Estimates from a network trained on simulations.

Calculations on Ba3Se2O [P-3m1] (at 300 K) with ML-r2SCAN+rVV10 yield an isotopically pure lattice thermal conductivity of 2.2 W/(m K). Calculations on In2Se5 [I4/m] with ML-r²SCAN yield a mean lattice thermal conductivity with one isotope of each element at 300 K by the Boltzmann equation in r2SCAN of 2.2 W/(m K). With ML-r²SCAN, we obtain for C12H14O3 [P-1] (T/K = 300) an isotopically pure lattice thermal conductivity of 1.5 W/(m K). With ML-r²SCAN, we obtain for NaP4N7 [C2/c] a mean lattice thermal conductivity with one isotope of each element at 300 K by the Boltzmann equation in r2SCAN of 20 W/(m K). Calculations on O4PaTl [I41/a] (temperature: 300) with ML-r²SCAN yield a mean lattice thermal conductivity with one isotope of each element at 300 K by the Boltzmann equation in r2SCAN of 2.6 W/(m K). With ML-r2SCAN+rVV10, we obtain for AlBSSe [P21] (T/K = 300) an isotopically pure lattice thermal conductivity of 23 W/(m K). Calculations on Ge6N12NaTaW2 [P63/mcm] (temperature: 300) with ML-r²SCAN yield a mean lattice thermal conductivity with one isotope of each element at 300 K by the Boltzmann equation in r2SCAN of 50 W/(m K). With ML-r²SCAN, we obtain for B2O6OsRb [R-3] (T/K = 300) an isotopically pure lattice thermal conductivity of 5 W/(m K). Calculations on SnTe27Zn26 [Cm] with ML-r2SCAN+rVV10 yield a mean lattice thermal conductivity with one isotope of each element at 300 K by the Boltzmann equation in r2SCAN of 5 W/(m K). Calculations on HgLiPS4 [I-4] (temperature: 300) with ML-r2SCAN+rVV10 yield a mean lattice thermal conductivity with one isotope of each element at 300 K by the Boltzmann equation in r2SCAN of 1.0 W/(m K). Calculations on GeKO4Tm [Pnma] (T/K = 300) with ML-r²SCAN yield an isotopically pure lattice thermal conductivity of 4 W/(m K). Calculations on Mg2TeSe [I-42d] (at 300 K) with ML-r²SCAN yield an isotopically pure lattice thermal conductivity of 11 W/(m K).